Machine-learning estimates

Q: What does ML-r2SCAN+rVV10 with HSE06 band edges give for a Mo(100) [Im-3m]/RbCl(100) [Fm-3m] Schottky contact (remark: this method failed a lab check)?
A: The n-type Schottky barrier is 0.97 eV.

Q: What does ML-DFT (r2SCAN) give for Pt3La on amorphous Al2O3 (remark: a learned potential made the glass)?
A: The unrelaxed work of separation is 1.94 J/m2.

Q: What does ML-DFT (r2SCAN) give for the NbZr/amorphous HfSiO4 interface, with 2 O/nm² at the interface (remark: a learned potential made the glass; this method failed a lab check)?
A: The effective work function of the metal on the dielectric is 3.99 eV.

Task: estimate the ML-RPBE result for the (101) surface of Au6B in C2/c.
Answer: electron work function 4.90 eV

Task: estimate the ML-r2SCAN+rVV10 result for Si0.51Ca0.34P0.1W0.05O1.76 glass (remark: a learned potential made the glass).
Answer: density (d) 2.93 g/cm³

Q: What does ML-r2SCAN+rVV10 give for Au2InGa in P21/m?
A: The unscreened plasma frequency is 7.03 eV.

Q: What does ML-hybrid DFT (HSE06) give for Co6H8SrO7 in C2/m?
A: The estimated bandgap is 3.38 eV.

Task: estimate the ML-RPBE result for the (010) Ta3Al2Si4 surface in Amm2.
Answer: hydrogen adsorption energy calculated with the RPBE functional -0.43 eV

Q: What does ML-HSE06 + spin-orbit coupling give for the Al0.5In0.5Sb/Zn0.8125Mg0.1875S0.25Te0.75 interface, strained to InP (001) (remark: this method failed a lab check)?
A: The barrier height for electrons going from In0.5Al0.5Sb to Zn0.8125Mg0.1875S0.25Te0.75 is 0.11 eV.

Q: What does ML-DFT (r2SCAN) give for the (11-20) La3AgGeS7 surface in P63 (from the bulk band edges)?
A: The ionization energy is 4.73 eV.

Task: estimate the ML-r2SCAN+rVV10 with HSE06 band edges result for Rh incorporated on the Mo sublattice (Rh_Mo) in molybdenum(IV) selenide in P63/mmc (remark: further charges may be stable).
Answer: trap level Et − Ev (0/−) 0.72 eV

Q: What does ML-r2SCAN+rVV10 give for Sc3Ti4Al2P9 in P63/mmc?
A: The unscreened plasma frequency is 2.42 eV.

Q: What does ML-r2SCAN+rVV10 give for MnSb3As3Pt in Pmm2?
A: The formation energy per atom is -0.23 eV atom⁻¹.

Task: estimate the ML-HSE06+D3 result for SiP in F-43m.
Answer: total (electronic + ionic) dielectric constant 9.3

Task: estimate the ML-DFT (r2SCAN) result for the (001) V12O29 surface in C2/m.
Answer: electron work function 6.50 eV

Task: estimate the ML-r2SCAN+D4 result for the (010) AcHCl2 surface in P21212.
Answer: ionization energy 6.97 eV

Task: estimate the ML-DFT (r2SCAN) result for Se0.79Ca0.21 glass (remark: a learned potential made the glass).
Answer: dielectric constant κ (static) 11.9

Task: estimate the ML model of a dielectric-dependent hybrid + spin-orbit coupling result for the AgNbO3/SrTiO3 interface, strained to Ba0.5Pb0.5TiO3 (001) (remark: this method failed a lab check).
Answer: barrier height for electrons going from AgNbO3 to SrTiO3 0.64 eV

Task: estimate the ML-DFT (r2SCAN) result for TiVMoRh in F-43m.
Answer: unscreened plasma frequency 3.12 eV

Task: estimate the ML-r2SCAN with HSE06 band edges result for a Pd/c-BN(001) Schottky junction (remark: this method failed a lab check).
Answer: n-type Schottky barrier 3.58 eV

Q: What does ML-DFT (r2SCAN) give for the (0001) surface of Ba3Rh7B2 in R-3m?
A: The surface energy per unit area is 0.85 J/m2.

Task: estimate the ML-r2SCAN+U result for ZrFe3O5 in Cmcm (at 300 K).
Answer: lattice contribution to thermal conductivity in the isotopically pure limit 4.7 W/m-K

Q: What does ML-r2SCAN+U give for Ni2ScNbO6 in P4/nmm (T/K = 300)?
A: The lattice contribution to thermal conductivity in the isotopically pure limit is 6.1 W/m-K.

Task: estimate the ML-r2SCAN+rVV10 result for Rh(001) on HfC(110) (rock salt structure) (remark: this method failed a lab check).
Answer: ideal work of separation (W_sep) 5.24 J/m2